Task: estimate the ML-r2SCAN+rVV10 with HSE06 band edges result for I4/mmm La2O2Te(102) on I4/mcm SrS2(100).
Answer: valence band discontinuity ΔEv (positive if higher in the film) 0.2 eV

Q: What does ML-r2SCAN+rVV10 give for orthorhombic Rb3Cu2Cl7 [Ccce, No. 68]?
A: The hole effective mass mh* is 1.8 m₀.

Task: estimate the ML-DD-RSH-CAM result for a P vacancy in triclinic K5Rb5Ag2P4 [P1, No. 1] (remark: further charges may be stable).
Answer: (+1/0) CTL above the VBM 1.8 eV

Task: estimate the ML model of the study of a defect (r2SCAN+rVV10, against HSE06's band edges, with one trapped carrier's self-interaction removed) result for interstitial I in Lu2TiS5 [C2/m] (remark: further charges may be stable).
Answer: defect formation energy (DFE) with EF at the center of the band gap, under defect-favoring growth conditions 2.0 eV

Task: estimate the ML-r2SCAN+rVV10 result for the orthorhombic GeSi2Se6(0 1 0) surface [Fdd2, No. 43].
Answer: valence band maximum below the vacuum level 5.8 eV

Q: What does ML-r2SCAN with HSE06's shift give for amorphous Sb28Ge12Se52Te8 (remark: a learned potential made the glass; this method failed a lab check)?
A: The estimated Tauc-plot optical bandgap is 1.3 eV.

Q: What does ML-r2SCAN+rVV10 give for Zr3O(10-11) [R-3c]/zirconium diboride (0001) [P6/mmm], lattice match 2 (remark: this method failed a lab check)?
A: The work per unit area to separate the interface into two free surfaces is 5.3 J/m^2.

Task: estimate the ML-DFT-r2SCAN result for Mn3FeGe3 [P4/nmm].
Answer: ΔHf -0.1 eV per atom

Task: estimate the ML-DFT-r2SCAN result for a neutral Co vacancy in Co7Ir2Pd14Pt [I4/mcm] (Co-rich).
Answer: formation energy 1.3 eV

Q: What does ML-r2SCAN with HSE06 band edges give for the YPd3/gallium nitride (0001) interface (remark: this method failed a lab check)?
A: The ΦBn is 1.3 eV.

Task: estimate the ML-DFT-r2SCAN result for the monoclinic C7H5N5(0 1 1) surface [P21/m, No. 11].
Answer: valence band maximum below the vacuum level 6.4 eV

Q: What does an ML model of the study of a defect (r2SCAN, against HSE06's band edges) give for interstitial Mg in cubic CdSe [F-43m, No. 216] (remark: further charges may be stable)?
A: The defect formation energy (DFE) with EF at the center of the band gap, under defect-favoring growth conditions is 0.1 eV.

Task: estimate the ML-DFT-r2SCAN result for monoclinic Zr35Si2Mo12Rh28 [Cm, No. 8].
Answer: bare plasma frequency ωpl 2.4 eV

Q: What does ML-DFT-r2SCAN give for Se in dilute solid solution in cubic Ir [Fm-3m, No. 225]?
A: The solution energy relative to the elemental solute is 2.8 eV.

Q: What does ML-DFT-r2SCAN give for the triclinic BaZnGe4O10(1 0 0) surface [P-1, No. 2] (from the bulk band edges)?
A: The valence band maximum below the vacuum level is 7.3 eV.

Q: What does an ML model of the study of adsorption in HSE06+D4 (starting from r2SCAN+rVV10's structures) give for the monoclinic HfZr2TaN4(1 0 0) surface [P2/m, No. 10]?
A: The energy change on hydrogen adsorption using the HSE06 hybrid functional with Grimme's D4 dispersion is -0.8 eV.